Estimates, from a fitted model

Columns: ML-estimated θ_D [K]; ML-estimated formation enthalpy per atom [eV/atom]; ML-estimated thermal conductivity [W/mK]; ML-estimated bulk modulus [GPa]; ML-estimated mean atomic volume [Å³ per atom]
intermetallic BaNi2 = 180, -0.06, 11.0, 60, 20
Pb3Pd8SbScY6 = 210, -0.9, 11.6, 96, 21
cobalt germanide Co3Ge = 390, -0.13, 25.4, 192, 11.4
Im-3m HfTaTiVZr = 200, -0.07, 13.5, 110, 19.1
P15Pt17 = 250, -0.54, 25.6, 191, 15.8
strontium cobalt rhodium selenide Sr3CoRhSe6 = 210, -1.3, 0.86, 51, 25
intermetallic Y9TaAg3 = 210, -0.16, 1.00, 53, 28
intermetallic CdBi = 120, 0.01, 10.2, 34.9, 30
intermetallic Nb3Ni = 360, -0.11, 11.0, 204, 16.3
AsCTa3 = 330, -0.62, 15.0, 237, 14.6
thulium niobium antimonide TmNb6Sb6 = 320, -0.48, 4.90, 121, 21
lithium yttrium chromium oxide LiYCr4O8 = 590, -2.7, 4.11, 184, 10.4
yttrium ruthenium germanide YRuGe = 320, -0.76, 9.1, 123, 18.5
I4/mmm LaNi2PSn = 320, -0.9, 18.1, 113, 17.7
intermetallic Nb4NiSn = 340, -0.22, 8.7, 184, 17.3
Ni4Sb7.31Sn4.69 = 250, -0.22, 22.6, 81, 23
RbCuZrTe2.9Se0.1 = 160, -0.9, 0.70, 29.4, 30
CsLaSiS4 = 210, -1.7, 0.92, 24.3, 28
SrW2As2 = 230, -0.43, 10.9, 79, 21
Pb0.22Sn0.78Se0.3Te0.7 = 190, -0.35, 1.03, 42.8, 31
gold europium germanide Au2EuGe2 = 190, -0.51, 20.6, 82, 21
Ba2S3(PO)2 = 230, -1.9, 1.40, 30.7, 23
ordered Si0.5Sn0.5S2 = 230, -0.64, 2.31, 20.3, 25
intermetallic LaInPb2 = 150, -0.55, 16.7, 48.7, 29